Estimated by a model fitted to DFT

| Crystal | Space group | Case | Theory | Remark | Result |
|---|---|---|---|---|---|
| beta-Ga2O3 | C2/m | complex of lithium substituting for gallium and manganese at a gallium site | surrogate HSE06 | shallow levels aren't counted | ε(-2/-3) referenced to the valence band edge 3.79 eV |
| monoclinic ZrO2 | - | nearest-neighbor pair of Ta in place of one Zr atom and Ta in place of one Zr atom | ML-HSE06 | shallow levels aren't counted | transition level above valence band (0/-1) 5.19 eV |
| monoclinic HfO2 | - | complex of the Ni_i defect and Lu substituting for Hf at nearest-neighbour separation | ML-HSE06 | shallow levels aren't counted | ε(-1/-2) above the valence band maximum 5.51 eV |
| carbon (C) | No. 227 | defect pair of the vanadium interstitial and a Ga substitutional | ML-hybrid DFT (HSE06) | shallow levels aren't counted | (2+/+) level relative to the valence band maximum 0.09 eV |
| 4H-SiC | - | Ge_Si-Mo_C pair | ML-HSE06 | shallow levels aren't counted | ε(+1/0) referenced to the valence band edge 2.13 eV |
| low quartz (SiO2) | - | complex of C in place of one Si atom and Li in place of one Si atom | surrogate HSE06 | shallow levels aren't counted | transition level above valence band (0/-1) 2.37 eV |
| wurtzite GaN | P63mc | Sn in place of one Ga atom beside Li substituting for Ga | surrogate HSE06 | shallow levels aren't counted | (0/-1) level measured from the valence band maximum 0.79 eV |
| rutile GeO2 | P42/mnm | Li at an interstitial site as a nearest neighbour of a single C interstitial | surrogate HSE06 | shallow levels aren't counted | transition level above valence band (+5/+3) 1 eV |
| rutile TiO2 | - | extra, interstitial Co atom next to interstitial H | estimated HSE06 | shallow levels aren't counted | +1/0 ionization level above the VBM 3.16 eV |
| HfZrO4 | Pc | Se on O's site next to Zn on Zr's site, an ordered alloy | ML-estimated HSE06 | shallow levels aren't counted | thermodynamic +2/0 level above the valence band 1.83 eV |
| α-Al2O3 | - | extra Co atom between lattice sites as a nearest neighbour of Y on the Al sublattice | ML-HSE06 | shallow levels aren't counted | ε(0/-1) above the valence band maximum 7.03 eV |
| CuAu-I ordered InGaAs2 | - | single C atom replacing In and Se on the As sublattice side by side, an ordered alloy | estimated HSE06 | shallow levels aren't counted | +1/0 charge-state transition energy above the VBM 0.43 eV |